Machine-learning estimates, not calculations

With ML-r2SCAN, we obtain for Sn_int(+1) in SiC (F-43m) (3C) a kinetic barrier to long-range diffusion of 3.18 eV. Calculations on a N_i interstitial beside Al replacing a Hf atom in monoclinic HfO2 with ML-HSE06 (remark: shallow levels aren't counted) yield an energy of the +4/+2 transition below the conduction band bottom of 5.26 eV.